Properties predicted by machine learning for real and hypothetical materials (not simulated directly)

[ML-r²SCAN] Lu2InSn2W3Au2 in P2: resistivity at 300 K = 68 μΩ cm
[ML-r²SCAN] Li2Cu7Ga3 in I4/mmm: resistivity at 300 K = 7 μΩ cm
[ML-r²SCAN] BaRhSiH in P4/nmm: resistivity at 300 K = 31 μΩ cm
[ML-PBEsol] Ta4Ga2N in Fd-3m: resistivity at 300 K = 95 μΩ cm
[ML-r²SCAN] Rb2Rh3O6 in C2/m: resistivity at 300 K = 132 μΩ cm
[ML-r²SCAN] Hf2YPtB4 in P-6m2: resistivity at 300 K = 39 μΩ cm
[ML-PBEsol + spin-orbit coupling] MgGe in Cmcm: resistivity at 300 K = 28 μΩ cm
[ML-r²SCAN] PrRhGa in P-62m: resistivity at 300 K = 84 μΩ cm
[ML-PBEsol] Ir4Be3 in I4/mmm: resistivity at 300 K = 15 μΩ cm
[ML-r²SCAN] ZrGa3Al2 in Cmmm: resistivity at 300 K = 18 μΩ cm
[ML-r²SCAN] Ti3MgO in Cmcm: resistivity at 300 K = 52 μΩ cm
[ML-PBEsol + spin-orbit coupling] La2PdZn7 in P-4m2: resistivity at 300 K = 53 μΩ cm
[ML-PBEsol + spin-orbit coupling] BaNiSi3 in I4mm: resistivity at 300 K = 25 μΩ cm
[ML-PBEsol] Co4Ti in P-6m2: resistivity at 300 K = 34 μΩ cm
[ML-r²SCAN] Ta3Ni2B in Fd-3m: resistivity at 300 K = 161 μΩ cm
[ML-r²SCAN] Ca3Mg7Ru in P63/mmc: resistivity at 300 K = 22 μΩ cm
[ML-r²SCAN] La2HoPd3 in P-31m: resistivity at 300 K = 32 μΩ cm
[ML-PBEsol] FePb2Sb in P4/nmm: resistivity at 300 K = 60 μΩ cm
[ML-r²SCAN] Sr3Rh2Ge7 in Cmmm: resistivity at 300 K = 49 μΩ cm
[ML-r²SCAN] LaCdMg in C2/m: resistivity at 300 K = 70 μΩ cm
[ML-r²SCAN] Ca3B7SbPt15 in Ccce: resistivity at 300 K = 52 μΩ cm
[ML-r²SCAN] Sr2CuH6 in I4/mmm: resistivity at 300 K = 14 μΩ cm
[ML-PBEsol] Au6ZnBi in P4/mmm: resistivity at 300 K = 24 μΩ cm
[ML-r²SCAN] Y3Hf4Nb9N16 in R3m: resistivity at 300 K = 66 μΩ cm